# Estimates from a network trained on simulations for possibly hypothetical materials

ML-r2SCAN meta-GGA run on CaTc2Si2 (P-3m1) finished: elastic constant (C11) = 194 GPa
ML-r2SCAN meta-GGA run on La3Y5Mg7Pd8Rh (P63/mmc) finished: elastic constant (C11) = 110 GPa